These calculated values have been blurred a little, so none is exact

* IGZO [P2/m], V(O)–V(In), ordered arrangement of the alloy atoms: approximate DFT-HSE06 (remark: the host may rearrange around v_In–v_O(+2); a lower state of v_In–v_O(+2) may be missing) transition level ε(+2/0) measured from the VBM 0.59 eV
* alpha-quartz silica, Ga(Si)–Ga(Si): approximate DFT-HSE06 (remark: the host may rearrange around Ga_Si–Ga_Si(+1)) transition level ε(+1/0) measured from the VBM -0.34 eV
* β-silicon nitride, Ge(Si)–Al(Si): approximate DFT-HSE06 (remark: Al_Si–Ge_Si(-3) has rearranged away from the named sites; some electrons of Al_Si–Ge_Si(-3) may be the host's own) transition level ε(−1/−3) measured from the VBM 6.05 eV
* monoclinic hafnia, Si(Hf)–N(O): approximate DFT-HSE06 (remark: some electrons of N_O–Si_Hf(-2) may be the host's own) transition level ε(−1/−2) measured from the VBM 5.31 eV
* α-aluminum oxide [R-3c], V(Al)–Mg(Al): approximate DFT-HSE06 (remark: Mg_Al–v_Al(+2) can rearrange into a lower defect; the host may rearrange around Mg_Al–v_Al(+2); Mg_Al–v_Al(+1) can rearrange into a lower defect; the host may rearrange around Mg_Al–v_Al(+1); Mg_Al–v_Al can rearrange into a lower defect) transition level ε(+2/+1) measured from the VBM 0.48 eV
* 4H-silicon carbide, V(Si)–Ge(Si): approximate DFT-HSE06 (remark: Ge_Si–v_Si(-4) may not be converged; Ge_Si–v_Si can rearrange into a lower defect; at or just beyond a band edge in HSE06) transition level ε(−3/−4) measured from the VBM 3.41 eV
* cubic indium(III) oxide, W(In)–C(O): approximate DFT-HSE06 (remark: C_O–W_In(+5) has rearranged away from the named sites; the host may rearrange around C_O–W_In(+5); C_O–W_In(+5) may not be converged; a level of C_O–W_In may be missing) transition level ε(+5/+3) measured from the VBM 1.4 eV